Estimates for ideal, clean interfaces

ML-predicted r2SCAN+rVV10 gives a Mo₃Ga(111) [Pm-3n]/BaSiF₆(11-20) [R-3m] stack (remark: this method failed a lab check: work of separation) a W_sep of 0.59 J m-2. ML-predicted r2SCAN+rVV10 gives a Cu₆Sn₅(110) [C2/c]/Cu₂SiSe₃(010) [Cc] stack (remark: this method failed a lab check: work of separation) a W_sep of 0.95 J m-2. ML-predicted r2SCAN+rVV10 gives I4/mmm WSi2(101) on P-3m1 SrMg2As2(0001) (remark: this method failed a lab check: work of separation) a W_sep of 1.17 J m-2. ML-predicted r2SCAN+rVV10 predicts that In(101) on KBr(110) (rock salt structure) (remark: this method failed a lab check: a work of adhesion's change between two substrates) has a W_sep of 0.28 J m-2. ML-predicted r2SCAN+rVV10 predicts that a Re(10-10) [P6₃/mmc]/AgBr(100) [Fm-3m] stack (remark: this method failed a lab check: work of separation) has a W_sep of 1.61 J m-2. ML-predicted r2SCAN+rVV10 predicts that P21/m Pt6Si5(001) on C2/m NbSb2(10-1) has a W_sep of 1.86 J m-2. ML-predicted r2SCAN+rVV10 gives a NdHg(100) [Pm-3m]/BaWO₄(001) [I4₁/a] stack (remark: this method failed a lab check: work of separation) a W_sep of 1.21 J m-2. ML-predicted r2SCAN+rVV10 predicts that a Ta₅N₆(0001) [P6₃/mcm]/AlAsO₄(0001) [P3₁21] stack (remark: this method failed a lab check: work of separation) has a W_sep of 4.2 J m-2. ML-predicted r2SCAN+rVV10 predicts that Cmcm BaZnOS(010) on P42/mnm GeO2(110) has a W_sep of 1.3 J m-2. ML-predicted r2SCAN+rVV10 gives a Sb₂Te₃(0001) [R-3m]/Ag₅SbS₄(110) [Cmc2₁] stack a W_sep of 0.3 J m-2. ML-predicted r2SCAN+rVV10 gives a Pt₂Te₃(0001) [R-3m]/FeSn(0001) [P6/mmm] stack a W_sep of 1.13 J m-2. ML-predicted r2SCAN+rVV10 predicts that a Li(100) [Im-3m]/MoSi₂(001) [I4/mmm] stack has a W_sep of 2.1 J m-2. ML-predicted r2SCAN+rVV10 gives an YSb(100) [Fm-3m]/GaSb(110) [F-43m] stack (remark: this method failed a lab check: work of separation) a W_sep of 0.58 J m-2. ML-predicted r2SCAN+rVV10 gives a CoGa(110) [Pm-3m]/LaCd(110) [Pm-3m] stack a W_sep of 2.57 J m-2. ML-predicted r2SCAN+rVV10 gives a Hf₃AlN(001) [Cmcm]/LiZn(111) [Fd-3m] stack a W_sep of 2.17 J m-2. ML-predicted r2SCAN+rVV10 predicts that a GdSb(100) [Fm-3m]/LiGa(110) [Fd-3m] stack has a W_sep of 1.27 J m-2. ML-predicted r2SCAN+rVV10 predicts that Rh(001) on GaPO4(01−12) (berlinite structure) (remark: this method failed a lab check: a work of adhesion's change between two substrates) has a W_sep of 1.15 J m-2. ML-predicted r2SCAN+rVV10 gives a Pd₃S(111) [Cmcm]/TiAl(001) [P4/mmm] stack a W_sep of 4.59 J m-2. ML-predicted r2SCAN+rVV10 gives Fm-3m ZrO2(110) on Pnma SrCaGe(100) a W_sep of 1.31 J m-2. ML-predicted r2SCAN+rVV10 predicts that a Cs₂Se₃(110) [Cmc2₁]/Li₂Te(111) [Fm-3m] stack has a W_sep of 0.27 J m-2. ML-predicted r2SCAN+rVV10 gives a GaGeTe(0001) [R-3m]/Pr₂O₂Te(101) [I4/mmm] stack a W_sep of 0.32 J m-2. ML-predicted r2SCAN+rVV10 predicts that a SrWO₄(101) [I4₁/a]/NbBO₄(110) [I4₁/amd] stack has a W_sep of 0.31 J m-2. ML-predicted r2SCAN+rVV10 gives a NbGa₃(101) [I4/mmm]/Li₂Se(111) [Fm-3m] stack (remark: this method failed a lab check: work of separation) a W_sep of 0.81 J m-2. ML-predicted r2SCAN+rVV10 gives a MoO₂(100) [P4₂/mnm]/YGe₃(010) [Cmcm] stack a W_sep of 2.55 J m-2. ML-predicted r2SCAN+rVV10 predicts that a NbTe₄(100) [P4/mcc]/TaN(100) [Fm-3m] stack has a W_sep of 0.98 J m-2. ML-predicted r2SCAN+rVV10 gives an Au(110) [Fm-3m]/W(110) [Im-3m] stack a W_sep of 3.66 J m-2. ML-predicted r2SCAN+rVV10 gives C2/c Ta6S(100) on P63/mmc Tm(10-10) a W_sep of 3.03 J m-2. ML-predicted r2SCAN+rVV10 predicts that Fm-3m Al(111) on R-3m Bi2Se3(0001) (remark: this method failed a lab check: work of separation) has a W_sep of 0.5 J m-2. ML-predicted r2SCAN+rVV10 predicts that P4/nmm LaOCl(001) on R-3m TlBiS2(0001) has a W_sep of 0.22 J m-2. ML-predicted r2SCAN+rVV10 predicts that an YPt₃(111) [Pm-3m]/Ag₃Sn(100) [Pmmn] stack has a W_sep of 2.83 J m-2. ML-predicted r2SCAN+rVV10 predicts that a ZrPtGe(100) [Pnma]/YMg(100) [Pm-3m] stack has a W_sep of 3.54 J m-2. ML-predicted r2SCAN+rVV10 predicts that an Y₂BiO₂(101) [I4/mmm]/W₂B(211) [I4/mcm] stack has a W_sep of 1.85 J m-2.